Estimates for ideal, clean interfaces

Ga(100)/TaC(100) by ML-predicted r²SCAN+rVV10 → work of separation 1.32 J/m²
P4/mmm NbIr(101) on F-43m AlSb(111)A by ML-predicted r²SCAN+rVV10 (remark: this method failed a lab check: work of separation) → work of separation 2.58 J/m²